## Ca3 Hf2 O9 U1 in #164
ML-r2SCAN+U results
electron effective mass in the ab plane: 1.39 m₀